# Predictions of a model fitted to DFT for materials that may not exist (not calculations)

[ML-r2SCAN with HSE06's shift] amorphous Si64Y36 oxynitride with 65% N (remark: a learned potential made the glass; this method failed a lab check): predicted Tauc gap = 4.2 eV
[ML-r2SCAN with HSE06's shift] amorphous Si73Co21Al6 oxynitride with 40% N (remark: a learned potential made the glass; this method failed a lab check): predicted Tauc gap = 4.0 eV